# ML estimates for possibly hypothetical materials (not simulated directly)

ML-r²SCAN predicts that Gd₆HfZn₃Ga₂O₁₆ in P2₁ has an energy of formation of -3.0 eV/atom.
ML-r²SCAN predicts that La₈MgNi₂Au in Imm2 has an energy of formation of -0.2 eV/atom.
ML-r2SCAN+rVV10 gives C₂₄H₂₈LiN₈S₄Sm in I-4 an energy of formation of -0.1 eV/atom.
ML-r2SCAN+rVV10 gives C17H16N2O5 in Cc an energy of formation of -0.2 eV/atom.